Estimated by a model fitted to DFT

ML-predicted HSE06 run on m-HfO2, single Fe atom replacing Hf in the first coordination shell of one W atom in place of a host Hf atom finished: association energy for Fe_Hf(0) + W_Hf(+2) → Fe_Hf–W_Hf(+2) = 0.1 eV